amorphous N40B47Zr13 at 2.682 g/cm³
functional: ML-r2SCAN+rVV10
remark: a learned potential made the glass
formation energy E_f: -0.95 eV atom⁻¹

Zr3Mo5N3 [P4/mmm]
functional: ML-GGA-PBEsol
intrinsic resistivity at 300 K: 20.2 μΩ cm

cubic SrF2(111)/rhombohedral AgScO2(0001) heterointerface
functional: ML-r2SCAN+rVV10 with HSE06 band edges
valence band lineup (SrF2 measured from AgScO2): -4.98 eV

HgSe [C2/m], Hg and Se on each other's sites, charge: 0
functional: ML-r2SCAN+rVV10
formation energy of a close antisite pair: 1.91 eV

YGa on diamond(001)
functional: ML-r2SCAN meta-GGA
areal energy density of the interface: 3.39 J/m²

Hf2Sc4In3C3 [C2/c]
functional: ML-r2SCAN meta-GGA
E_f: -0.77 eV atom⁻¹

BaGd2TiTl4O8 [P-1], oxygen vacancy migration, ion charge: -2, path: the easiest
functional: ML-r2SCAN+U on a learned potential's paths
migration energy: 0.62 eV

non-crystalline Si–Sn–Al–B–O–N (25.5 at.% Si, 6.9 at.% Sn, 4.9 at.% Al, 3.2 at.% B, 25 at.% O and 34.5 at.% N)
functional: ML-r2SCAN meta-GGA
remark: a learned potential made the glass
static relative permittivity: 9.3

K14Li3Pm7As7O46 [R3m]
functional: ML-r2SCAN meta-GGA
Drude plasma frequency: 0.27 eV

1L ZrSe2 on a 1T-TaSe2 electrode
functional: ML-r2SCAN+rVV10 with HSE06 band edges
remark: this method failed a lab check
Schottky barrier Φ_n: 0.26 eV

Y5Ta8Ge2TeS16 [P-42m], (201)-oriented surface
functional: ML-r2SCAN meta-GGA
surface energy γ: 0.90 J/m²

PdAlGe [Amm2]
functional: ML-r2SCAN meta-GGA
E_f: -0.40 eV atom⁻¹